Surrogate-model predictions

HfTe3(001) [P2_1/m]/BaSnO3(110) [Pm-3m] by ML-estimated r2SCAN+rVV10 (remark: this method failed a lab check: work of separation) => interfacial work of separation 0.68 J/m²
Au(100) [Fm-3m]/Zr(10-11) [P6_3/mmc] by ML-estimated r2SCAN+rVV10 => interfacial work of separation 3.98 J/m²
R-3m PtCoO2(0001) on Cmce Ga(100) by ML-estimated r2SCAN+rVV10 => interfacial work of separation 5.07 J/m²
LuMg(110) [Pm-3m]/FePt(001) [P4/mmm] by ML-estimated r2SCAN+rVV10 => interfacial work of separation 3.98 J/m²
MgB2(10-11) [P6/mmm]/ScN(100) [Fm-3m] by ML-estimated r2SCAN+rVV10 (remark: this method failed a lab check: work of separation) => interfacial work of separation 1.34 J/m²
Nb2C(201) [Pnma]/Sm(0001) [P6_3/mmc] by ML-estimated r2SCAN+rVV10 => interfacial work of separation 3.27 J/m²
CuCl(110) [F-43m]/Lu2O3(110) [Ia-3] by ML-estimated r2SCAN+rVV10 => interfacial work of separation 1.11 J/m²
V2B3(010) [Cmcm]/TmTl(110) [Pm-3m] by ML-estimated r2SCAN+rVV10 => interfacial work of separation 3.13 J/m²
I4/mmm TiH2(101) on Fm-3m Pt(100) by ML-estimated r2SCAN+rVV10 => interfacial work of separation 4.35 J/m²
CaTi2O4(001) [Cmcm]/V2C(111) [Pbcn] by ML-estimated r2SCAN+rVV10 => interfacial work of separation 2.85 J/m²
Pbam Pb3O4(110) on Pnma SrZnO2(001) by ML-estimated r2SCAN+rVV10 => interfacial work of separation 0.92 J/m²
TeO2(101) (paratellurite type) with a Mo(110) overlayer by ML-estimated r2SCAN+rVV10 (remark: this method failed a lab check: a work of adhesion's change between two substrates) => interfacial work of separation 2.96 J/m²
Pm-3m Cu3Au(111) on R-3m Pt3Te4(0001) by ML-estimated r2SCAN+rVV10 => interfacial work of separation 1.31 J/m²
TaRu(101) [P4/mmm]/HfRu(100) [Pm-3m] by ML-estimated r2SCAN+rVV10 => interfacial work of separation 5.14 J/m²
SrPd2(111) [Fd-3m]/MnIr(112) [P4/mmm] by ML-estimated r2SCAN+rVV10 => interfacial work of separation 2.64 J/m²
TiO2(100) (rutile structure) with a CuPd(110) overlayer by ML-estimated r2SCAN+rVV10 (remark: this method failed a lab check: a work of adhesion's change between two substrates) => interfacial work of separation 0.77 J/m²